Estimates for ideal, clean interfaces

VIr3(111) covered by NdZn(111)
functional: ML-predicted r²SCAN+rVV10
work of interfacial separation: 3.67 J/m²

Ta2O5(100) covered by Ti2N(110)
functional: ML-predicted r²SCAN+rVV10
remark: this method failed a lab check: work of separation
work of interfacial separation: 2.86 J/m²

hexagonal La(0001) covered by bcc W(111)
functional: ML-predicted r²SCAN+rVV10
work of interfacial separation: 3.49 J/m²

AlF3(11-20) covered by NiAl(110)
functional: ML-predicted r²SCAN+rVV10
remark: this method failed a lab check: work of separation
work of interfacial separation: 0.62 J/m²

FeAl6(100) covered by Nb3B2(110)
functional: ML-predicted r²SCAN+rVV10
work of interfacial separation: 3.71 J/m²

Pm-3m CoAl(110) on Pm-3m TiRe(110)
functional: ML-predicted r²SCAN+rVV10
work of interfacial separation: 4.93 J/m²

Mo2C(101) covered by VN(100)
functional: ML-predicted r²SCAN+rVV10
work of interfacial separation: 3.27 J/m²

Ta(100) covered by Ba3SnO(110)
functional: ML-predicted r²SCAN+rVV10
work of interfacial separation: 1.27 J/m²

Ge(110) covered by Hf5Si3(10-10)
functional: ML-predicted r²SCAN+rVV10
remark: this method failed a lab check: work of separation
work of interfacial separation: 3.16 J/m²

MgTe(10-10) covered by ZnWO4(111)
functional: ML-predicted r²SCAN+rVV10
work of interfacial separation: 0.65 J/m²

LaRu2(100) covered by Na(100)
functional: ML-predicted r²SCAN+rVV10
work of interfacial separation: 1.18 J/m²

LuN(100) covered by YPtSb(100)
functional: ML-predicted r²SCAN+rVV10
work of interfacial separation: 1.22 J/m²